Learned estimates of DFT results for materials that may not exist (not simulated directly).

With ML-r2SCAN meta-GGA, we obtain for Mg2WCuIn4 [Amm2] a Debye temperature of 265 K.